Machine-learning estimates, not calculations

P-3m1 AgScSe2(10-10) on P63mc CdBr2(0001) [4H polytype]
functional: ML-r²SCAN+rVV10
work of separation W_sep: 0.2 J/m2

cubic MgAl2O4(110)/orthorhombic GdScO3(001) interface
functional: ML-r²SCAN+rVV10
work of separation W_sep: 2.84 J/m2

tetragonal Gd2BiO2(101)/cubic Al(110) interface
functional: ML-r²SCAN+rVV10
work of separation W_sep: 1.21 J/m2

rhombohedral Ba3Nb2O8(0001)/rhombohedral InF3(0001) interface
functional: ML-r²SCAN+rVV10
work of separation W_sep: 0.56 J/m2

cubic Co(100)/cubic MgCu2(100) interface
functional: ML-r²SCAN+rVV10
work of separation W_sep: 3.49 J/m2

tetragonal La2BiO2(101)/cubic SrF2(111) interface
functional: ML-r²SCAN+rVV10
remark: this method failed a lab check: work of separation
work of separation W_sep: 0.65 J/m2

hexagonal Hf(10-11)/cubic Bi2Ir2O7(111) interface
functional: ML-r²SCAN+rVV10
work of separation W_sep: 5.63 J/m2

cubic Pb(100)/orthorhombic CaZrO3(010) interface
functional: ML-r²SCAN+rVV10
remark: this method failed a lab check: work of separation
work of separation W_sep: 0.55 J/m2